# Learned estimates of DFT results for real and hypothetical materials

compound & space group & system & functional & remark & result \\
\hline
ZnBa35O36 & P1, No. 1 & - & ML-r²SCAN, quasi-harmonic to first order & - & mean linear thermal expansion at 300 K by r2SCAN 14 10⁻⁶/K \\
Ca5Sb3 on AlGaN2(10-10) & - & - & ML-DFT-r2SCAN & - & interface energy 0.9 J/m² \\
Cr3Ta3N & Fd-3m, No. 227 & nitrogen diffusion via vacancies, path: the easiest & ML-r²SCAN on a learned potential's paths & - & migration barrier 3.3 eV \\
SnZn15S16 & P3m1, No. 156 & - & ML-r²SCAN, averaged at 300 K, over all directions & - & mean hole mass 1.3 mₑ \\
monoclinic PbTi3O7(001)/rhombohedral CaSnF6(11-20) & - & - & ML-r²SCAN+rVV10 with HSE06 band edges & - & valence offset (film less substrate) 4.4 eV \\
ordered Ga0.5Al0.5GeTe0.25Se0.75 & R3m, No. 160 & - & ML-DFT-r2SCAN & - & shear modulus 20 GPa \\
Y4U2O & I4/mmm & - & ML-DFT-r2SCAN & - & predicted band gap 0.0 eV \\
C12H6O4S4 & P21/c, No. 14 & Vac(O), in the growth that favours it most & ML-r²SCAN with HSE06 band edges & further charges may be stable & formation energy with Fermi level in mid gap 0.8 eV \\